Estimates for ideal, clean interfaces

At the ML-predicted r²SCAN+rVV10 level, a film of Im-3m Cs(100) on C2/c Li3TaO4(001) (remark: this method failed a lab check: work of separation) shows a work of separation W_sep of 0.5 J m⁻². At the ML-predicted r²SCAN+rVV10 level, a film of Pm-3m ZrRu(100) on F-43m CuI(100) (remark: this method failed a lab check: work of separation) shows a work of separation W_sep of 1.9 J m⁻². According to ML-predicted r²SCAN+rVV10, Pmmn RuB2(100) on Im-3m Cr(100) has a work of separation W_sep of 4.3 J m⁻². According to ML-predicted r²SCAN+rVV10, a film of R-3m LiPb(10-11) on I4/mmm La2O2Te(103) (remark: this method failed a lab check: work of separation) has a work of separation W_sep of 0.9 J m⁻². At the ML-predicted r²SCAN+rVV10 level, SiC(10−10) (4H type) covered by Pd(111) (remark: this method failed its lab check) shows a work of separation W_sep of 3.6 J m⁻². At the ML-predicted r²SCAN+rVV10 level, a film of Fd-3m MgCu2(111) on I-42d CuBS2(103) (remark: this method failed a lab check: work of separation) shows a work of separation W_sep of 1.5 J m⁻². At the ML-predicted r²SCAN+rVV10 level, I4/mmm NbGa3(101) on P4/mbm Hf3Si2(110) shows a work of separation W_sep of 4.5 J m⁻². At the ML-predicted r²SCAN+rVV10 level, C(110) (diamond type) covered by Cd(0001) (remark: this method failed its lab check) shows a work of separation W_sep of 1.6 J m⁻². According to ML-predicted r²SCAN+rVV10, P42/mnm RuO2(100) on Fm-3m Au(100) has a work of separation W_sep of 1 J m⁻². According to ML-predicted r²SCAN+rVV10, a film of I4_122 CdAs2(100) on Imm2 SrSi6N8(010) has a work of separation W_sep of 1.2 J m⁻². According to ML-predicted r²SCAN+rVV10, F-43m GaAs(110) on Pnma SrZrO3(010) has a work of separation W_sep of 0.9 J m⁻². According to ML-predicted r²SCAN+rVV10, a film of Fm-3m Pt(111) on Pm-3m CsPbF3(110) (remark: this method failed a lab check: work of separation) has a work of separation W_sep of 0.8 J m⁻².